Estimates for ideal, clean interfaces

ML-estimated r2SCAN+rVV10 predicts that D03 Fe₃Si(110) with a monoclinic Pd₇Se₂(001) overlayer has a work of separation of 3.22 J/m².

ML-estimated r2SCAN+rVV10 predicts that fcc Al(110) with a hexagonal TaS₂(0001) overlayer has a work of separation of 1.56 J/m².

ML-estimated r2SCAN+rVV10 predicts that tetragonal Ti₅Se₄(100) with a cubic Ta₃Al₂C(110) overlayer has a work of separation of 1.57 J/m².

ML-estimated r2SCAN+rVV10 predicts that tetragonal Ti₅Se₄(110) with a hexagonal TaSi₂(0001) overlayer has a work of separation of 1.81 J/m².

ML-estimated r2SCAN+rVV10 gives α-BiTaO₄(010) with a tetragonal Mo₅Si₃(101) overlayer (remark: this method failed a lab check: work of separation) a work of separation of 1.78 J/m².

ML-estimated r2SCAN+rVV10 predicts that cubic PtAl(100) with a fcc Au(110) overlayer has a work of separation of 2.47 J/m².

ML-estimated r2SCAN+rVV10 predicts that C15 NdMg₂(111) with a cubic ZrRh₃(111) overlayer has a work of separation of 3.24 J/m².

ML-estimated r2SCAN+rVV10 gives monoclinic HfS₃(001) with a rhombohedral InF₃(0001) overlayer a work of separation of 0.26 J/m².

ML-estimated r2SCAN+rVV10 predicts that Pm-3m BaNbO3(110) on Pm-3m LaMg(100) has a work of separation of 1.66 J/m².

ML-estimated r2SCAN+rVV10 gives orthorhombic Ca₂Ge(001) with a tetragonal Ta₃B₂(100) overlayer (remark: this method failed a lab check: work of separation) a work of separation of 2.12 J/m².

ML-estimated r2SCAN+rVV10 predicts that delafossite PtCoO₂(0001) with an orthorhombic Cu₂GeTe₃(101) overlayer has a work of separation of 3.27 J/m².

ML-estimated r2SCAN+rVV10 gives tetragonal PdHg(101) with an orthorhombic Nb₂C(201) overlayer a work of separation of 3.03 J/m².